Task: estimate the ML-r2SCAN+rVV10 result for a TiAl(101) coating on TaC(110) (remark: this method failed a lab check).
Answer: W<sub>sep</sub> 4.55 J/m²

Q: What does ML-HSE06 give for the tantalum indium bismuth oxide Ta<sub>2</sub>InBiO<sub>8</sub> [P2]?
A: The ε(0) is 35.9.

Task: estimate the ML-r²SCAN result for Ag<sub>3</sub>Fe intermetallic [Pm-3m] (remark: without LO-TO splitting).
Answer: ω<sub>max</sub>(Γ) 198 1/cm

Task: estimate the ML-r2SCAN+rVV10 with HSE06 band edges result for hexagonal Hf(0001) on top of rock-salt MgO(100) (remark: this method failed a lab check).
Answer: barrier height Φ<sub>Bn</sub> 2.17 eV

Task: estimate the ML-r²SCAN result for Cu<sub>2</sub>ZnSiO<sub>4</sub> [I-42m].
Answer: effective mass of electrons 0.38 m₀

Task: estimate the ML-HSE06 result for Ag2GaSbTe4 [Fmm2].
Answer: predicted band gap E<sub>g</sub> 0.26 eV

Task: estimate the ML-r²SCAN result for the (100) surface plane of strontium zirconium titanium oxide Sr<sub>2</sub>ZrTiO<sub>6</sub> [I4/m] (from the bulk band edges).
Answer: ionisation energy 6.36 eV

Task: estimate the ML-r2SCAN+rVV10 with HSE06 band edges result for interstitial Rb in RbNd2CuS4 [Cmcm] (in the growth that favours it most) (remark: further charges may be stable).
Answer: energy of defect formation with the Fermi level at the gap centre 2.51 eV

Q: What does ML-PBEsol give for the (112) surface plane of FeRh<sub>5</sub>Ga<sub>4</sub> intermetallic [P4/mmm]?
A: The E<sub>vac</sub> − E<sub>F</sub> is 4.84 eV.

Q: What does ML-r2SCAN+rVV10 give for trigonal SnSe<sub>2</sub>(0001) on top of hexagonal Zn(0001) (remark: this method failed a lab check)?
A: The W<sub>sep</sub> is 0.68 J/m².

Task: estimate the ML model of a dielectric-dependent hybrid with spin–orbit coupling result for K0.5Ag0.5TaO3/LaAl0.75Lu0.25O3 on NaTaO3(001) (remark: this method failed a lab check).
Answer: CBM of the second layer relative to the first layer 2.55 eV

Task: estimate the ML-r2SCAN+rVV10 with HSE06 band edges result for rhombohedral Y<sub>2</sub>C(0001) on top of rhombohedral CrI<sub>3</sub>(0001) (remark: this method failed a lab check).
Answer: barrier height Φ<sub>Bn</sub> 0.56 eV

Task: estimate the ML-HSE06 result for K2Rb4W3S12 [P63/m].
Answer: predicted band gap E<sub>g</sub> 2.57 eV

Q: What does ML-r²SCAN give for the (110) surface plane of bismuth thallium oxide Bi<sub>3</sub>TlO<sub>6</sub> [Cmc2<sub>1</sub>]?
A: The ionisation energy is 5.62 eV.

Task: estimate the ML model of a learned potential result for non-crystalline Te<sub>0.54</sub>Si<sub>0.18</sub>Ge<sub>0.14</sub>S<sub>0.14</sub>.
Answer: density ρ 4.23 g/cm³

Task: estimate the ML-r²SCAN result for the nickel palladium telluride Ni<sub>2</sub>Pd<sub>6</sub>Te [C2/m].
Answer: predicted band gap E<sub>g</sub> 0.00 eV